All results below come from a machine-learned surrogate that estimates what the named method would give; none is a calculation or measurement. Some random noise has been added.

Entry for SiGe, ordered as zinc blende (the real alloy is random) containing O substituting for Ge and a single Zn interstitial as nearest neighbours: surrogate HSE06 pair binding strength (energy by which the neutral pair lies below its separate neutral constituents) = 2.84 eV.
The surrogate HSE06 functional places the binding energy (energy released when two neutral defects form a neutral pair) for an interstitial Cr atom directly beside a single As atom replacing Si in Si (Fd-3m) at about 0.1 eV.
Surrogate HSE06 predicts the defect-defect binding energy for S substituting for Si in the first coordination shell of a single Sb atom replacing Si in SiGe, ordered as zinc blende (the real alloy is random) (remark: all defects neutral) to be 0.1 eV.
For a vacancy with one As and one Ge on neighbouring lattice sites in silicon (remark: all defects neutral), we find the surrogate HSE06 total vacancy-dopant binding energy to be 1.96 eV.
For a defect pair in SiGe (F-43m) with Li at an interstitial site next to an extra F atom between lattice sites, the pair binding energy (neutral charge states, negative if unbound) at the surrogate HSE06 level of theory is about 0.8 eV.
Surrogate HSE06 puts the trapping energy (energy released when the neutral cluster binds one more neutral interstitial) for the B4V complex in silicon after capturing interstitial Na at 3.45 eV.
